Estimated by a model fitted to DFT

With ML-predicted r²SCAN+rVV10, we obtain for Fm-3m Ag(111) on Pm-3m Ba3SnO(100) a work of interfacial separation of 1.47 J/m^2.
Calculations on BaTe2(112) on a CdO(100) substrate with ML-predicted r²SCAN+rVV10 yield a work of interfacial separation of 0.78 J/m^2.
Calculations on Fe(110) on a CaIn2P2(10-10) substrate with ML-predicted r²SCAN+rVV10 (remark: this method failed a lab check: work of separation) yield a work of interfacial separation of 1.91 J/m^2.
Calculations on Pm-3m Ti3InN(100) on C2/m TiO(20-1) with ML-predicted r²SCAN+rVV10 yield a work of interfacial separation of 4.2 J/m^2.
Calculations on Ni(111) on a Pm(0001) substrate with ML-predicted r²SCAN+rVV10 yield a work of interfacial separation of 3.58 J/m^2.
With ML-predicted r²SCAN+rVV10, we obtain for BaNbO3(100) on a ThGe(100) substrate a work of interfacial separation of 1.51 J/m^2.
With ML-predicted r²SCAN+rVV10, we obtain for hexagonal NbN(10-10) on a ZnCr2O4(100) substrate (remark: this method failed a lab check: work of separation) a work of interfacial separation of 1.82 J/m^2.
Calculations on ZrN(100) on a Zr3Te(100) substrate with ML-predicted r²SCAN+rVV10 yield a work of interfacial separation of 2.16 J/m^2.
Calculations on Ta(100) on a Bi(0001) substrate with ML-predicted r²SCAN+rVV10 yield a work of interfacial separation of 1.9 J/m^2.
With ML-predicted r²SCAN+rVV10, we obtain for KZnF3(100) on a PrOI(001) substrate a work of interfacial separation of 0.37 J/m^2.
Calculations on Fm-3m ThP(100) on Fd-3m MgAl2O4(100) with ML-predicted r²SCAN+rVV10 (remark: this method failed a lab check: work of separation) yield a work of interfacial separation of 1.94 J/m^2.
Calculations on VB2(10-11) on a MoSi2(110) substrate with ML-predicted r²SCAN+rVV10 yield a work of interfacial separation of 3.36 J/m^2.